Q: What does ML-r2SCAN give for InGaP$_2$ (110) covered by NiGa?
A: The interface energy is 0.8 J/m².

Q: What does ML-r2SCAN give for GaSb (110) covered by RuSb?
A: The interface energy is 0.5 J/m².

Task: estimate the ML-r2SCAN result for GaAs (110) covered by NbRh$_3$.
Answer: interface energy 0.7 J/m²

Task: estimate the ML-r2SCAN result for Ge (100) covered by Ru$_2$Si.
Answer: interface energy 0.8 J/m²